Estimated by a model fitted to DFT

| Formula | System | Theory | Result |
|---|---|---|---|
| wurtzite GaN | complex of a C atom occupying a N site and Y on the Ga site | ML-HSE06 | complex binding energy for total charge -1 -0.43 eV |
| monoclinic HfO2 | single Na atom replacing Hf with one Sn atom in place of a host Hf atom as its nearest neighbour | ML-HSE06 | pair binding energy for a Fermi level at the conduction band's bottom -0.96 eV |
| beta-Ga2O3 | Nb-on-Ga substitution directly beside one S atom in place of a host O atom | ML-HSE06 | binding energy with the Fermi level at mid-gap -0.27 eV |
| monoclinic ZrO2 | Be_Zr substitutional defect immediately neighbouring F on the O sublattice | surrogate HSE06 | binding energy (positive if they attract) (Fermi level at the host's own trapped hole's level) 0.19 eV |